Surrogate-model predictions

monoclinic ZrO2 [P21/c], single Mg atom replacing Zr in the first coordination shell of a single Nb atom replacing Zr by ML-predicted HSE06 (remark: shallow levels aren't counted) => energy of the +2/+1 transition below the conduction band bottom 4.7 eV
4H-SiC, F substituting for C next to substitutional O on the C sublattice by ML-predicted HSE06 (remark: shallow levels aren't counted) => charge transition level (0/-1) below the conduction band minimum 0.27 eV
α-Al2O3, N-on-O substitution in the first coordination shell of the Be_Al substitutional defect by ML-estimated HSE06 (remark: shallow levels aren't counted) => depth of the +2/+1 level below the CBM 6.13 eV